Calculated results with some random noise added

approximate HSE06 predicts that a B-on-Si substitution neighboring a F interstitial defect in 4H-carborundum (remark: B_Si–F_i can rearrange into a lower defect) has a pair binding energy for B_Si′ + Fᵢ• → (B_Si–Fᵢ)× (positive = bound) of 1.69 eV. approximate HSE06 predicts that a Sn-on-Si substitution neighboring a Cu interstitial defect in quartz (silicon(IV) oxide) (P3₂21) has a pair binding energy for neutral defects (positive = bound) of 1.96 eV. approximate HSE06 gives a Be-on-Ga substitution neighboring a N-on-O substitution in beta-gallium sesquioxide a pair binding energy for neutral defects (positive = bound) of 0.54 eV. approximate HSE06 predicts that a Hf-on-Zr substitution neighboring a N-on-O substitution in monoclinic zirconium(IV) oxide has a pair binding energy for Hf_Zr× + N_O•• → (Hf_Zr–N_O)•• (positive = bound) of -0.33 eV.